Estimated by a model fitted to DFT

Task: estimate the ML-HSE06 hybrid DFT result for the complex formed by an interstitial Be atom and an interstitial F atom in cubic diamond (C).
Answer: complex binding energy (Be_{i}^{0} + F_{i}^{1-} → (Be_{i}-F_{i})^{1-}, positive = bound) 0.76 eV

Task: estimate the estimated HSE06 hybrid DFT result for the complex formed by a substitutional Sc impurity at the Hf site and a substitutional Se impurity at the O site in hafnon (HfSiO4) (remark: shallow levels aren't counted).
Answer: E(1+/0) - E_VBM 1.84 eV

Task: estimate the ML-estimated HSE06 hybrid DFT result for Ta on Y's site next to interstitial K in cubic Y2O3 in Ia-3 (remark: shallow levels aren't counted).
Answer: E(1+/0) - E_VBM 5.08 eV

Task: estimate the ML-predicted HSE06 hybrid DFT result for the complex formed by an interstitial Co atom and an interstitial H atom in Si.
Answer: complex binding energy (neutral pair from neutral constituents, positive = bound) 1.71 eV

Q: What does surrogate HSE06 hybrid DFT give for the complex formed by a substitutional La impurity at the Al site and a substitutional La impurity at the Al site in Al1 N1 (remark: shallow levels aren't counted)?
A: The E(1+/0) - E_VBM is 0.68 eV.

Q: What does surrogate HSE06 hybrid DFT give for the complex formed by an interstitial H atom and an interstitial Li atom in monoclinic HfO2 in P21/c?
A: The complex binding energy (E_F at the CBM, positive = bound) is 0.06 eV.

Task: estimate the ML-predicted HSE06 hybrid DFT result for the complex formed by a substitutional Ca impurity at the In site and a substitutional Ga impurity at the In site in bixbyite In2O3.
Answer: complex binding energy (Ca_{In}^{1+} + Ga_{In}^{0} → (Ca_{In}-Ga_{In})^{1+}, positive = bound) 0.43 eV

Q: What does ML-estimated HSE06 hybrid DFT give for the complex formed by a substitutional N impurity at the C site and a substitutional Zn impurity at the Si site in 3C-SiC (remark: shallow levels aren't counted)?
A: The E(0/1−) - E_VBM is 0.55 eV.

Task: estimate the ML-predicted HSE06 hybrid DFT result for the complex formed by a substitutional As impurity at the O site and a substitutional B impurity at the Si site in alpha-quartz SiO2 in P3221.
Answer: complex binding energy (neutral pair from neutral constituents, positive = bound) 3.8 eV

Task: estimate the ML-estimated r2SCAN meta-GGA result for migration of the W interstitial in rutile TiO2 (q=+3).
Answer: migration barrier 1.82 eV

Q: What does ML-estimated HSE06 hybrid DFT give for Sn on B's site next to interstitial N in cubic BAs in F-43m?
A: The complex binding energy (E_F at midgap, positive = bound) is 0.64 eV.

Q: What does ML-predicted r2SCAN meta-GGA give for migration of the W interstitial in β-Ga2O3 (q=+3)?
A: The migration barrier is 1.59 eV.

Task: estimate the estimated r2SCAN meta-GGA result for the Ga–vacancy pair moving on the N sublattice in orthorhombic Si2N2O (q=-1).
Answer: migration barrier 4.36 eV

Q: What does ML-HSE06 hybrid DFT give for the complex formed by a substitutional W impurity at the Sc site and an interstitial N atom in cubic Sc2O3 in Ia-3 (remark: shallow levels aren't counted)?
A: The E(2−/3−) - E_VBM is 5.46 eV.

Task: estimate the ML-predicted HSE06 hybrid DFT result for Ga on O's site next to interstitial Cl in hexagonal La2O3 in P-3m1.
Answer: complex binding energy (Ga_{O}^{3+} + Cl_{i}^{1+} → (Ga_{O}-Cl_{i})^{4+}, positive = bound) 0.82 eV

Q: What does ML-predicted HSE06 hybrid DFT give for the complex formed by a substitutional C impurity at the P site and an interstitial N atom in Ga1 P1 (remark: shallow levels aren't counted)?
A: The E(1−/2−) - E_VBM is 1.69 eV.

Task: estimate the ML-estimated HSE06 hybrid DFT result for the complex formed by a substitutional F impurity at the S site and a substitutional Li impurity at the W site in tungstenite (WS2) in P63/mmc.
Answer: complex binding energy (E_F at the VBM, positive = bound) 1.93 eV

Q: What does estimated HSE06 hybrid DFT give for the complex formed by a substitutional Be impurity at the Sn site and a substitutional Ga impurity at the Sn site in rutile SnO2 in P42/mnm?
A: The complex binding energy (Be_{Sn}^{0} + Ga_{Sn}^{0} → (Be_{Sn}-Ga_{Sn})^{0}, positive = bound) is 1.08 eV.

Task: estimate the surrogate HSE06 hybrid DFT result for the complex formed by a substitutional Ag impurity at the Zn site and a substitutional Mo impurity at the Zn site in O1 Zn1.
Answer: complex binding energy (neutral pair from neutral constituents, positive = bound) 2.02 eV

Q: What does estimated r2SCAN meta-GGA give for Au migration by the interstitial mechanism in ZrO2 in P42/nmc (tetragonal, charge -1)?
A: The migration barrier is 1.37 eV.

Task: estimate the ML-HSE06 hybrid DFT result for Ca on B's site next to Sc on B's site in h-BN in P63/mmc (remark: shallow levels aren't counted).
Answer: E(0/1−) - E_VBM 2.45 eV

Q: What does ML-predicted HSE06 hybrid DFT give for migration of the S interstitial in rhombohedral LaAlO3 (q=0)?
A: The migration barrier is 1.32 eV.

Task: estimate the estimated HSE06 hybrid DFT result for the complex formed by an interstitial C atom and an interstitial O atom in Ga1 N1.
Answer: complex binding energy (neutral pair from neutral constituents, positive = bound) 1.92 eV

Q: What does surrogate HSE06 hybrid DFT give for the complex formed by a substitutional K impurity at the Si site and antisite Si on the N sublattice in beta-Si3N4 in P63/m?
A: The complex binding energy (K_{Si}^{3-} + Si_{N}^{1+} → (K_{Si}-Si_{N})^{2-}, positive = bound) is 3.14 eV.